Q: What does ML-r2SCAN give for amorphous HfO2 with a Zn3Ta overlayer (remark: a learned potential made the glass)?
A: The unrelaxed interfacial separation energy per unit area is 1.2 J m⁻².

Task: estimate the ML-r2SCAN result for amorphous HfO2 with a BaCu overlayer (remark: a learned potential made the glass).
Answer: unrelaxed interfacial separation energy per unit area 2.2 J m⁻²

Q: What does ML-r2SCAN give for amorphous Al2O3 with a NbOs overlayer (remark: a learned potential made the glass)?
A: The unrelaxed interfacial separation energy per unit area is 2.7 J m⁻².

Task: estimate the ML-r2SCAN result for amorphous HfO2 with a crystalline OsTiC2 overlayer, with 2 O/nm² at the interface (remark: a learned potential made the glass).
Answer: unrelaxed interfacial separation energy per unit area 3.2 J m⁻²

Task: estimate the ML-r2SCAN result for amorphous Al2O3 with a CdAu overlayer (remark: a learned potential made the glass).
Answer: unrelaxed interfacial separation energy per unit area 0.7 J m⁻²

Q: What does ML-r2SCAN give for crystalline TaC on amorphous Al2O3 (remark: a learned potential made the glass)?
A: The unrelaxed interfacial separation energy per unit area is 1.4 J m⁻².

Task: estimate the ML-r2SCAN result for crystalline NbAlC2 on amorphous Al2O3 (remark: a learned potential made the glass).
Answer: unrelaxed interfacial separation energy per unit area 2.4 J m⁻²

Q: What does ML-r2SCAN give for crystalline HfZrN2 on amorphous ZrO2 with 4.5 O/nm² between them (remark: a learned potential made the glass)?
A: The unrelaxed interfacial separation energy per unit area is 5.3 J m⁻².

Task: estimate the ML-r2SCAN result for amorphous ZrO2 with a Cd overlayer (remark: a learned potential made the glass).
Answer: unrelaxed interfacial separation energy per unit area 0.4 J m⁻²

Task: estimate the ML-r2SCAN result for amorphous HfSiO4 with an Al3Tc overlayer (remark: a learned potential made the glass).
Answer: unrelaxed interfacial separation energy per unit area 1.2 J m⁻²

Task: estimate the ML-r2SCAN result for amorphous SiO2 with a BiNi overlayer (remark: a learned potential made the glass).
Answer: unrelaxed interfacial separation energy per unit area 0.0 J m⁻²

Task: estimate the ML-r2SCAN result for crystalline Nb3Ru on amorphous HfO2 with 2 O/nm² between them (remark: a learned potential made the glass).
Answer: unrelaxed interfacial separation energy per unit area 3.2 J m⁻²